Machine-learning estimates, not calculations

estimated HSE06 run on alpha-quartz SiO2 (space group P3221), Mg_Si–Cu_i complex finished: binding energy (positive if they attract) (Mg_Si(0) + Cu_i(+1) → Mg_Si–Cu_i(+1)) = 2.98 eV
surrogate HSE06 run on wurtzite GaN (space group P63mc), Mo on Ga's site next to interstitial N finished: binding energy (positive if they attract) (Fermi level at the conduction band's bottom) = 1.51 eV
ML-HSE06 run on cubic diamond (C), B_C–Hf_C complex finished: binding energy (positive if they attract) (between neutral defects) = 1.99 eV
ML-predicted HSE06 run on diamond cubic Si (space group Fd-3m), interstitial Cr next to interstitial vanadium (V, which isn't a vacancy) finished: binding energy (positive if they attract) (Cr_i(0) + vanadium_i(0) → Cr_i–vanadium_i(0)) = 1.11 eV
ML-estimated HSE06 run on monoclinic ZrO2, C_Zr–Sc_Zr complex finished: binding energy (positive if they attract) (C_Zr(+2) + Sc_Zr(0) → C_Zr–Sc_Zr(+2)) = 0.92 eV
surrogate HSE06 run on wurtzite AlN, Ti_Al–H_i complex finished: binding energy (positive if they attract) (Ti_Al(+1) + H_i(-1) → Ti_Al–H_i(0)) = 1.43 eV
ML-predicted HSE06 run on zinc-blende ZnSe (space group F-43m), Ta on Zn's site next to interstitial Mn finished: binding energy (positive if they attract) (Ta_Zn(+1) + Mn_i(+2) → Ta_Zn–Mn_i(+3)) = -0.54 eV
ML-predicted HSE06 run on wurtzite ZnO (space group P63mc), C on O's site next to K on Zn's site finished: binding energy (positive if they attract) (C_O(0) + K_Zn(-1) → C_O–K_Zn(-1)) = -0.02 eV
ML-predicted HSE06 run on zinc-blende InP (space group F-43m), Se_P–Sr_In complex finished: binding energy (positive if they attract) (Se_P(+1) + Sr_In(-1) → Se_P–Sr_In(0)) = 0.54 eV
surrogate HSE06 run on β-Ga2O3 (space group C2/m), interstitial H next to interstitial Na finished: binding energy (positive if they attract) (Fermi level at the host's own trapped hole's level) = -0.22 eV
ML-HSE06 run on bixbyite In2O3 (space group Ia-3), As on O's site next to Mo on In's site finished: binding energy (positive if they attract) (As_O(+3) + Mo_In(+3) → As_O–Mo_In(+6)) = -2.26 eV
ML-HSE06 run on 4H-SiC (space group P63mc), As_C–Mg_Si complex finished: binding energy (positive if they attract) (As_C(+1) + Mg_Si(-2) → As_C–Mg_Si(-1)) = 1.17 eV
estimated HSE06 run on alpha-SnO (space group P4/nmm), Ba_Sn–W_Sn complex finished: binding energy (positive if they attract) (between neutral defects) = 0.14 eV
ML-predicted HSE06 run on cubic CaF2, Li_Ca–Y_Ca complex finished: binding energy (positive if they attract) (Li_Ca(-1) + Y_Ca(+1) → Li_Ca–Y_Ca(0)) = 0.61 eV
surrogate HSE06 run on monoclinic HfO2 (space group P21/c), Y on Hf's site next to interstitial N finished: binding energy (positive if they attract) (Y_Hf(-1) + N_i(-1) → Y_Hf–N_i(-2)) = -0.04 eV
ML-predicted HSE06 run on CuAu-I ordered InGaAs2 (space group P-4m2), As on In's site next to Lu on In's site, an ordered alloy finished: binding energy (positive if they attract) (As_In(+2) + Lu_In(0) → As_In–Lu_In(+2)) = 0.06 eV